Neural-network predictions.

Calculations on Li₉K₃At₂Br₁₀ (Pmn2₁) with ML-r2SCAN yield a predicted E_g of 4.03 eV. Calculations on ScCaRbS₃ (P2₁/m) with ML-r2SCAN yield a bulk modulus K of 43.3 GPa. With ML-r2SCAN on a learned potential's paths, we obtain for O migration by the vacancy mechanism in K3LaGe2O7 (P63/mmc) (charge: 1, path: the easiest) a migration energy of 0.52 eV. With ML-r2SCAN+rVV10, we obtain for the ruthenium dioxide (110)/single-layer tungsten diselenide junction a work of separation without relaxation of 0.42 J/m2. Calculations on the molybdenum(100)/single-layer palladium diselenide junction with ML-r2SCAN+rVV10 with HSE06 band edges (remark: this method failed a lab check) yield a barrier height Φ_Bn of 1.29 eV. With ML-HSE06 with spin–orbit coupling, we obtain for the junction between AlPSb (Sb content 56.25%) and indium phosphide on a (001) InP substrate (remark: this method failed a lab check) a valence band offset (AlP₀.₄₃₇₅Sb₀.₅₆₂₅ relative to InP) of 0.41 eV. Calculations on non-crystalline indium hafnium zinc oxide (Hf/(In+Hf+Zn) = 0.19, Zn/(In+Hf+Zn) = 0.1) with ML-r2SCAN (remark: a learned potential made the glass) yield a static relative permittivity ε_r of 17.0. With ML-r2SCAN+rVV10, we obtain for Y₃SiZrSe₇ (P6₃) a ΔE_f of -1.71 eV/atom. Calculations on a film of face-centered cubic gold(111) on tetragonal barium peroxide (001) with ML-r2SCAN+rVV10 with HSE06 band edges (remark: this method failed a lab check) yield a barrier height Φ_Bn of 2.53 eV. With ML-r2SCAN+rVV10, we obtain for non-crystalline Ge–Si–Sb–Te (27 at.% Ge, 12 at.% Si, 5 at.% Sb and 56 at.% Te) (remark: a learned potential made the glass) an elastic modulus (E) of 23.2 GPa. With ML-r2SCAN and r2SCAN+rVV10, we obtain for Ba2MgBiSb (Cmc21) a static k value of 15.9. Calculations on PaCr₂NaO₈ (I4̄m2) with ML-r2SCAN yield a m_e* of 3.3 m_0. With ML-r2SCAN+rVV10, we obtain for Tc₂MoTi (Fm3̄m) a ΔE_f of -0.40 eV/atom. Calculations on the junction between β-Al₀.₅In₀.₅GaO₃ and β-(In₀.₁₂₅Ga₀.₈₇₅)₂O₃ on a (2̄01) β-AlIn₀.₂₅Ga₀.₇₅O₃ substrate with an ML model of a dielectric-dependent hybrid with spin–orbit coupling (remark: this method failed a lab check) yield a valence band offset (β-Al₀.₅In₀.₅GaO₃ relative to β-In₀.₂₅Ga₁.₇₅O₃) of 0.27 eV. With ML-r2SCAN with HSE06's shift, we obtain for non-crystalline aluminum lutetium titanium oxide (Lu/(Al+Lu+Ti) = 0.36, Ti/(Al+Lu+Ti) = 0.14) (remark: a learned potential made the glass; this method failed a lab check) a predicted Tauc gap of 4.46 eV. With ML-r2SCAN+rVV10, we obtain for a t-HfO₂(100)/tetragonal yttrium pyrogermanate (100) junction (remark: this method failed a lab check) a work of interfacial separation of 1.81 J/m2.